Values estimated by a neural network for known or invented materials

ML-r2SCAN run on crystalline NbSc on an amorphous HfO2 substrate, with 4.5 interfacial O atoms per nm² (remark: a learned potential made the glass; this method failed a lab check) finished: effective work function (EWF) = 3.46 eV
ML-r2SCAN run on crystalline RhNb on an amorphous HfO2 substrate, with 2 interfacial O atoms per nm² (remark: a learned potential made the glass; this method failed a lab check) finished: effective work function (EWF) = 4.21 eV